These calculated values have been blurred a little, so none is exact

- monoclinic HfO2 (space group P21/c), extra N atom between lattice sites with the N_i defect as its nearest neighbour: approximate HSE06 (remark: N_i can rearrange into a lower defect) energy lowering upon pairing, N_i(-1) + N_i(0) → N_i–N_i(-1) 2.83 eV
- monoclinic Ga2O3, In_Ga-V_Ga pair: approximate HSE06 (remark: In_Ga–v_Ga can rearrange into a lower defect; the host may rearrange around v_Ga(-2); v_Ga can rearrange into a lower defect) binding energy of the complex formed via In_Ga(0) + v_Ga(-2) → In_Ga–v_Ga(-2) 0.49 eV
- alpha-Al2O3 (space group R-3c), complex of a Ti_Al substitution and a H atom at an interstitial site: approximate HSE06 binding energy of the +1 complex -0.07 eV
- silicon, N_Si-C_i complex: approximate HSE06 energy released by the reaction N_Si(+1) + C_i(0) → N_Si–C_i(+1) 3.71 eV